Properties predicted by machine learning for real and hypothetical materials

Compound & Symmetry & Case & Functional & Remark & Result \\
\hline
KLiCa2AsPO8 & P-1 & - & ML-r2SCAN+U, with HSE06's ε∞ & - & ε_s 8.6 \\
Sr2Sc2O5 & Pnma & - & ML-HSE & - & predicted E_g 4.78 eV \\
TiRu/GaP(110) & - & - & ML-r²SCAN & - & interfacial energy γ 0.98 J/m2 \\
amorphous W60Sr21Pd16Zr3 & - & - & ML-r²SCAN & a learned potential made the glass & ρ 11.39 g/cc \\
TiO2–Nb2O5–La2O3 glass (83.7 mol% TiO2, 9.3 mol% Nb2O5, 7 mol% La2O3) & - & - & ML-r2SCAN+rVV10 & a learned potential made the glass & energy of formation -3.31 eV atom⁻¹ \\
orthorhombic Pt4NiCa & Cmmm, #65 & pair of Ni_Pt and Pt_Ni antisite defects, charge: 0 & ML-r²SCAN & - & formation energy of a pair of neighbouring anti-site defects 0.36 eV \\
monoclinic Co3YO6 & C2/m, #12 & - & ML-r2SCAN+U & - & hole effective mass 3.6 mₑ \\
monoclinic Ba2SiGe3Mo2O14 & P2, #3 & - & ML-r²SCAN & without LO-TO splitting & maximum zone-center phonon frequency (no LO-TO splitting) 911 cm⁻¹ \\
orthorhombic trititanium pentoxide & Cmc2_1, #36 & - & ML-r2SCAN+U and HSE06 & - & ε_s 22.2 \\
rhombohedral barium titanate & R3m, #160 & point defect S_{i}, under the most favorable growth conditions for the defect & ML-r2SCAN with HSE06 band edges & further charges may be stable & formation energy with the Fermi level at midgap 5.40 eV \\
amorphous Sb24As19Te33S24 & - & - & ML-r2SCAN+rVV10 & a learned potential made the glass & ρ 5.01 g/cc \\
SiO2–TiO2 glass (63 mol% SiO2, 37 mol% TiO2) & - & - & ML-r2SCAN+rVV10 & a learned potential made the glass & modulus of elasticity 66 GPa \\
amorphous Ga52Se48 & - & - & ML-r2SCAN+D3 & a learned potential made the glass & ΔE_f -0.58 eV atom⁻¹ \\
Ti8SbP3Se8 & P63/mmc & - & ML-r²SCAN & - & intrinsic resistivity at 300 K 92 uOhm cm \\
TiAl3/InAlAs2(001) & - & - & ML-r2SCAN with HSE06 band edges & this method failed a lab check & n-type Schottky barrier height 0.39 eV \\
triclinic Al3SrAs2PO11 & P-1, #2 & - & ML-HSE & - & ε_inf 2.73 \\